Neural-network predictions for materials that may not exist

With ML-r2SCAN, we obtain for Y4Rh7Ge6 [Im-3m] a predicted band gap of 0.00 eV.
With ML-r2SCAN, we obtain for Ti4NbTe8 [C2/m] a shear modulus μ of 33.7 GPa.
With ML-r2SCAN, we obtain for a (0001)-oriented Li2FeCuAs2 surface [R3m] an electron work function of 2.84 eV.
With ML-r²SCAN+rVV10, we obtain for BaMgSnTe4 [P21/m] a m_e* of 0.45 m_e.